Estimates for ideal, clean interfaces

MoSi<sub>2</sub>(001) [I4/mmm]/ScAl<sub>3</sub>(110) [Pm-3m] stack / estimated r2SCAN+rVV10 / work of separation (WoS): 2.8 J m⁻²
TbHg(100) [Pm-3m]/Cu<sub>3</sub>Au(110) [Pm-3m] stack / estimated r2SCAN+rVV10 / work of separation (WoS): 3.3 J m⁻²
P-3m1 ZrTe2(0001) on P-3m1 La2O3(01-11) / estimated r2SCAN+rVV10 (remark: this method failed a lab check: work of separation) / work of separation (WoS): 0.5 J m⁻²
InSe(0001) [R3m]/SrAl<sub>4</sub>O<sub>7</sub>(110) [C2/c] stack / estimated r2SCAN+rVV10 / work of separation (WoS): 0.4 J m⁻²
Ba<sub>2</sub>HfS<sub>4</sub>(110) [I4/mmm]/NaScO<sub>2</sub>(0001) [R-3m] stack / estimated r2SCAN+rVV10 / work of separation (WoS): 0.5 J m⁻²
YPt<sub>2</sub>(110) [Fd-3m]/InGaSb<sub>2</sub>(112) [P-4m2] [zincblende (110)] stack / estimated r2SCAN+rVV10 (remark: this method failed a lab check: work of separation) / work of separation (WoS): 2.1 J m⁻²
P63/mmc NbSe2(0001) on P-62m TaN(10-11) / estimated r2SCAN+rVV10 / work of separation (WoS): 1.3 J m⁻²
Pm-3m TbZn(100) on I-42d CaGeN2(001) / estimated r2SCAN+rVV10 (remark: this method failed a lab check: work of separation) / work of separation (WoS): 2.8 J m⁻²